InxGa1−xSb (x = 0.1875)–In0.625Al0.0625Ga0.3125As0.75Sb0.25 heterointerface on InP0.5625Sb0.4375(001)
functional: ML-HSE06+SOC
remark: this method failed a lab check
ΔE_c (In0.625Al0.0625Ga0.3125As0.75Sb0.25 relative to In0.1875Ga0.8125Sb): -0.59 eV

In0.375Ga0.625As/AlAs0.5625P0.4375 on Si0.5Ge0.5(001)
functional: ML-HSE06+SOC
remark: this method failed a lab check
ΔE_c (AlAs0.5625P0.4375 relative to In0.375Ga0.625As): 0.17 eV

InAs–AlP heterointerface on In0.25Ga0.75Sb(001)
functional: ML-HSE06+SOC
remark: this method failed a lab check
ΔE_c (AlP relative to InAs): 0.47 eV

GaSb–HgxCd1−xSe (x = 0.3125) heterointerface on GaSb(001)
functional: ML-HSE06+SOC
remark: this method failed a lab check
ΔE_c (Hg0.3125Cd0.6875Se relative to GaSb): -0.90 eV

In0.5625Al0.375Ga0.0625As–InxAl1−xP (x = 0.75) heterointerface on Ge0.90625Sn0.09375(001)
functional: ML-HSE06+SOC
remark: this method failed a lab check
ΔE_c (In0.75Al0.25P relative to In0.5625Al0.375Ga0.0625As): 0.27 eV

InAs1−xPx (x = 0.625)–AlAs heterointerface on GaAs(001)
functional: ML-HSE06+SOC
remark: this method failed a lab check
ΔE_c (AlAs relative to InAs0.375P0.625): 0.48 eV

MgS0.875Te0.125/ZnS0.1875Se0.8125 on InP(110)
functional: ML-HSE06+SOC
remark: this method failed a lab check
ΔE_c (ZnS0.1875Se0.8125 relative to MgS0.875Te0.125): -0.73 eV

ZnSe–InxAl1−xP (x = 0.375) heterointerface on Al0.125Ga0.875P(110)
functional: ML-HSE06+SOC
remark: this method failed a lab check
ΔE_c (In0.375Al0.625P relative to ZnSe): -0.35 eV

In0.5625Al0.4375As0.4375P0.5625–InxAl1−xP (x = 0.125) heterointerface on GaAs0.5P0.5(110)
functional: ML-HSE06+SOC
remark: this method failed a lab check
ΔE_c (In0.125Al0.875P relative to In0.5625Al0.4375As0.4375P0.5625): 0.00 eV

AlAs1−xPx (x = 0.75)–AlAs1−xPx (x = 0.375) heterointerface on InP(110)
functional: ML-HSE06+SOC
remark: this method failed a lab check
ΔE_c (AlAs0.625P0.375 relative to AlAs0.25P0.75): 0.16 eV

InxGa1−xSb (x = 0.4375)–AlxGa1−xAs (x = 0.75) heterointerface on GaAs(001)
functional: ML-HSE06+SOC
remark: this method failed a lab check
ΔE_c (Al0.75Ga0.25As relative to In0.4375Ga0.5625Sb): 0.35 eV

InxGa1−xAs (x = 0.375)–In0.0625Ga0.9375As0.8125P0.1875 heterointerface on GaAs(110)
functional: ML-HSE06+SOC
remark: this method failed a lab check
ΔE_c (In0.0625Ga0.9375As0.8125P0.1875 relative to In0.375Ga0.625As): 0.27 eV

GaSb–AlxGa1−xSb (x = 0.3125) heterointerface on Al0.9375Ga0.0625Sb(001)
functional: ML-HSE06+SOC
remark: this method failed a lab check
ΔE_c (Al0.3125Ga0.6875Sb relative to GaSb): 0.26 eV

AlxGa1−xAs (x = 0.75)–In0.1875Al0.75Ga0.0625As0.8125Sb0.1875 heterointerface on GaAs(001)
functional: ML-HSE06+SOC
remark: this method failed a lab check
ΔE_c (In0.1875Al0.75Ga0.0625As0.8125Sb0.1875 relative to Al0.75Ga0.25As): -0.11 eV

Al0.4375Ga0.5625N/Mg0.0625Cd0.125Zn0.8125O on AlN(10−10)
functional: ML-HSE06+SOC
remark: this method failed a lab check
ΔE_c (Mg0.0625Cd0.125Zn0.8125O relative to Al0.4375Ga0.5625N): -1.12 eV

Cd0.0625Mg0.9375S/In0.75Ga0.25As on InAs(001)
functional: ML-HSE06+SOC
remark: this method failed a lab check
ΔE_c (In0.75Ga0.25As relative to Cd0.0625Mg0.9375S): -1.27 eV